These calculated values have been blurred a little, so none is exact

[approximate DFT-HSE06] wurtzite ZnO (space group P63mc), S_O–Na_Zn (remark: a level of Na_Zn may be missing): pairing energy for Na_Zn^- + S_O^0 → (Na_Zn-S_O)^- (positive means attraction) = -0.06 eV
[approximate DFT-HSE06] ferroelectric orthorhombic HfO2, N_O–Al_Hf: pairing energy for Al_Hf^- + N_O^2+ → (Al_Hf-N_O)^+ (positive means attraction) = 1.7 eV
[approximate DFT-HSE06] alpha-quartz SiO2, O_i–Ge_Si: pairing energy for E_F at the VBM (positive means attraction) = 0.62 eV
[approximate DFT-HSE06] diamond cubic Si (space group Fd-3m), C on Si's site next to interstitial H: pairing energy for C_Si^0 + H_i^- → (C_Si-H_i)^- (positive means attraction) = 1.05 eV
[approximate DFT-HSE06] InGaZnO4 (space group P2/m), Li on Zn's site next to a vacancy of In, an ordered alloy (remark: Li_Zn–v_In(0) can rearrange into a lower defect; the host may rearrange around Li_Zn–v_In(0); Li_Zn–v_In can rearrange into a lower defect; the host may rearrange around v_In(0)): pairing energy for neutral defects (positive means attraction) = 0.78 eV
[approximate DFT-HSE06] m-ZrO2, Ta_Zr–Al_Zr: pairing energy for Al_Zr^0 + Ta_Zr^+ → (Al_Zr-Ta_Zr)^+ (positive means attraction) = 0.1 eV
[approximate DFT-HSE06] h-BN (space group P63/mmc), Si_B–C_B: pairing energy for neutral defects (positive means attraction) = 0.8 eV
[approximate DFT-HSE06] 3C-SiC (space group F-43m), H_i–B_Si: pairing energy for E_F at the VBM (positive means attraction) = 1.72 eV
[approximate DFT-HSE06] wurtzite GaN (space group P63mc), Va_Ga–F_N: pairing energy for F_N^2+ + Va_Ga^2- → (F_N-Va_Ga)^0 (positive means attraction) = 2.92 eV
[approximate DFT-HSE06] ordered Hf0.5Zr0.5O2 (space group Pc), Ti_Hf–Ga_Hf, ordered alloy (remark: the host may rearrange around Ga_Hf–Ti_Hf(+2); the host may rearrange around Ga_Hf(+1)): pairing energy for Ga_Hf^+ + Ti_Hf^+ → (Ga_Hf-Ti_Hf)^2+ (positive means attraction) = 0.03 eV
[approximate DFT-HSE06] cubic Y2O3, H_i–Zr_Y: pairing energy for Zr_Y^- + H_i^- → (Zr_Y-H_i)^2- (positive means attraction) = -0.02 eV
[approximate DFT-HSE06] sinoite (Si2N2O), Va_Si–F_O (remark: v_Si(-3) may not be converged; v_Si can rearrange into a lower defect): pairing energy for F_O^+ + Va_Si^3- → (F_O-Va_Si)^2- (positive means attraction) = 4.34 eV